Approximate values from a learned model for materials that may not exist:

ML-DFT-r2SCAN gives BiLuCa₂Se₆ (R3) an estimated band gap of 0.93 eV.
ML-DFT-r2SCAN gives YGdO₂F₂ (Pnma) an estimated band gap of 5.05 eV.
ML-r²SCAN+rVV10 predicts that the (10-1) surface of Rb3AgSe2 (P21/c) has a surface energy of 0.27 J/m².
ML-DFT-r2SCAN predicts that CuPd₆Co (Fm-3m) has a plasma frequency of 5.75 eV.